Estimated by a model fitted to DFT

{"compound": "film of tetragonal Ti4O5 (101) on α-Ga (100)", "method": "surrogate r²SCAN+rVV10", "interfacial work of separation [J m-2]": 2.64}
{"compound": "Pm-3m YPt3(110) on Fm-3m Ag(110)", "method": "surrogate r²SCAN+rVV10", "interfacial work of separation [J m-2]": 3.57}
{"compound": "P63/mmc NiSb(10-10) on Pnma BaCu2S2(100)", "method": "surrogate r²SCAN+rVV10", "remark": "this method failed a lab check: work of separation", "interfacial work of separation [J m-2]": 1.41}
{"compound": "P6422 TaSi2(10-10) on Cmcm CrB(021)", "method": "surrogate r²SCAN+rVV10", "interfacial work of separation [J m-2]": 5.04}
{"compound": "P4/mmm Ba2Nb5O9(001) on Pm-3m NiAl(111)", "method": "surrogate r²SCAN+rVV10", "interfacial work of separation [J m-2]": 1.65}
{"compound": "film of tetragonal AlInAs2 (001) [zincblende (100)] on tetragonal Bi2OS2 (001)", "method": "surrogate r²SCAN+rVV10", "interfacial work of separation [J m-2]": 0.63}
{"compound": "film of orthorhombic Cu2SnTe3 (101) on trigonal CaO2H2 (0001)", "method": "surrogate r²SCAN+rVV10", "remark": "this method failed a lab check: work of separation", "interfacial work of separation [J m-2]": 0.24}
{"compound": "film of bcc Ta (110) on TiSi2 (111) [Fddd]", "method": "surrogate r²SCAN+rVV10", "interfacial work of separation [J m-2]": 3.88}
{"compound": "film of L21 Co2FeAl (100) on half-Heusler YPtSb (100)", "method": "surrogate r²SCAN+rVV10", "remark": "this method failed a lab check: work of separation", "interfacial work of separation [J m-2]": 2.52}
{"compound": "Fm-3m Cu(111) on P63/mmc Ta2AlC(0001)", "method": "surrogate r²SCAN+rVV10", "interfacial work of separation [J m-2]": 4.55}
{"compound": "Im-3m W(111) on P63/mmc Ti3SiC2(0001)", "method": "surrogate r²SCAN+rVV10", "interfacial work of separation [J m-2]": 4.46}
{"compound": "film of orthorhombic SrRuO3 (010) on orthorhombic SrZrO3 (101)", "method": "surrogate r²SCAN+rVV10", "remark": "this method failed a lab check: work of separation", "interfacial work of separation [J m-2]": 3.44}